Approximate values from a learned model for materials that may not exist (not first-principles results).

ML-DFT (r2SCAN) gives amorphous Zr0.37Al0.32Sc0.31O1.225N0.306 (remark: a learned potential made the glass) a low-frequency dielectric constant of 19.5.
ML-r2SCAN+rVV10 with HSE06 band edges gives lithium niobate-structured LiTaO3 (10−10) with a Mo (110) overlayer a barrier height Φ_Bn of 0.98 eV.
ML-r2SCAN with HSE06 band edges gives the diamond (110)–LaH2 interface (remark: this method failed a lab check) a barrier height Φ_Bn of 4.10 eV.
ML-hybrid DFT (HSE06) predicts that SeF7B (I23) has a predicted band gap of 7.48 eV.
ML-DFT (r2SCAN) gives a dilute Pt solute in Ti (P63/mmc) an enthalpy of dissolution of the solute from its elemental form of -1.80 eV.
ML-DFT (r2SCAN) gives the Be4MgPCN (10-14) surface (R-3m) a VBM depth below vacuum of 3.65 eV.
ML-r2SCAN+rVV10 gives the La3AsS3 (310) surface (Cm) a γ_surf of 0.83 J m⁻².
ML-r2SCAN+rVV10 with HSE06 band edges gives 1L-GeS/Bi (01-12) (remark: this method failed a lab check) a barrier height Φ_Bn of 1.10 eV.
ML-DFT (r2SCAN) gives Sn9Cu2Fe10V6Zr6 (Pm) an incompressibility of 115 GPa.
ML-DFT (r2SCAN) predicts that the C4H5F2NO2 (100) surface (P21/c) (from the bulk band edges) has a VBM depth below vacuum of 6.49 eV.
ML-r2SCAN+rVV10 with HSE06 band edges gives P63/mmc AuSn(0001) on Pnma SrCaSn(100) (remark: this method failed a lab check) a barrier height Φ_Bn of 0.42 eV.
ML-r2SCAN+rVV10 predicts that 1L-MoSi2N4/Pd (100) has a rigid work of separation of 0.70 J m⁻².
ML-DFT (r2SCAN) predicts that the Zn5RuTi6 (010) surface (Cmmm) has a γ_surf of 1.90 J m⁻².
ML-DFT (r2SCAN) predicts that SiO2/HfO2 (amorphous, oxide dipole layer with Rb/Tb = 50/50) (remark: a learned potential made the glass; this method failed a lab check; the HfO2 is largely crystalline) has a Vth change of -1.210 V.
ML-DFT (r2SCAN) predicts that the Pd3NaSi2 (110) surface (Imma) has a γ_surf of 1.14 J m⁻².
ML-DFT (r2SCAN) gives the interface between crystalline CaIr and Al2O3 (remark: a learned potential made the glass; this method failed a lab check) an effective gate work function φ_m,eff of 3.42 eV.